Learned estimates of DFT results for materials that may not exist:

compound & space group & system & functional & adsorption energy of F by r2SCAN [eV] \\
\hline
tetragonal TiNbN2 & P4/mmm & (110) face & ML-DFT-r2SCAN & -2.07 \\